Surrogate-model predictions

polar orthorhombic HfO2, Cu_Hf-Lu_Hf complex by ML-estimated HSE06 (remark: shallow levels aren't counted) → -3/-4 charge-state transition energy above the VBM 3.1 eV